A fitted model's guesses for known or invented materials (not calculations).

GeSi7Te16 [Cmmm], temperature: 300 | ML-r2SCAN meta-GGA | average lattice thermal conductivity κ_L at 300 K without isotope scattering (Boltzmann transport equation, r2SCAN) 1.1 W/mK
InGeTaO6 [P42nm], T = 300 K | ML-r2SCAN meta-GGA | lattice thermal conductivity without isotope scattering 13 W/mK
SnGa6IO13F3 [Cm], T = 300 K | ML-r2SCAN meta-GGA | lattice thermal conductivity without isotope scattering 5 W/mK
Rb3Sb2As [P-62m] | ML-r2SCAN meta-GGA | average lattice thermal conductivity κ_L at 300 K without isotope scattering (Boltzmann transport equation, r2SCAN) 0.5 W/mK